Estimated by a model fitted to DFT

ML-predicted HSE06 hybrid DFT run on HfO2 (Pca21), interstitial Be next to interstitial Na finished: binding energy (positive if they attract) (between neutral defects) = 0.58 eV
surrogate HSE06 hybrid DFT run on diamond cubic Si (Fd-3m), interstitial F next to interstitial vanadium (V, which isn't a vacancy) finished: binding energy (positive if they attract) (between neutral defects) = 1.82 eV
ML-predicted HSE06 hybrid DFT run on AlN, (Ge_Al–Sb_Al) defect complex finished: binding energy (positive if they attract) (Ge_Al(+1) + Sb_Al(0) → Ge_Al–Sb_Al(+1)) = 0.17 eV
surrogate HSE06 hybrid DFT run on 4H-SiC (P6₃mc, No. 186), (Ag_Si–C_Si) defect complex finished: binding energy (positive if they attract) (Ag_Si(-3) + C_Si(0) → Ag_Si–C_Si(-3)) = 0.26 eV
surrogate HSE06 hybrid DFT run on β-Ga2O3 (C2/m), S on O's site next to interstitial Na finished: binding energy (positive if they attract) (Fermi level at the host's own trapped hole's level) = -1.1 eV
estimated HSE06 hybrid DFT run on GaN, (Ca_Ga–Nᵢ) defect complex finished: binding energy (positive if they attract) (Ca_Ga(-1) + N_i(0) → Ca_Ga–N_i(-1)) = 0.42 eV
surrogate HSE06 hybrid DFT run on α-quartz GeO₂, (Ag_Ge–Li_Ge) defect complex finished: binding energy (positive if they attract) (Fermi level at the host's own trapped hole's level) = 1.65 eV
ML-estimated HSE06 hybrid DFT run on ZrHfO₄ (Pc, No. 7), (Ca_Zr–Ca_Zr) defect complex, an ordered alloy finished: binding energy (positive if they attract) (Ca_Zr(-2) + Ca_Zr(-2) → Ca_Zr–Ca_Zr(-4)) = -0.62 eV